Estimated by a model fitted to DFT

formula & space group & case & functional & complex binding energy (energy cost of separating the pair) for neutral defects [eV] \\
\hline
polar orthorhombic HfO$_{2}$ & Pca2$_{1}$, no. 29 & (Mn$_{Hf}$–Sr$_{Hf}$) defect complex & ML-estimated hybrid DFT (HSE06) & 0.89 \\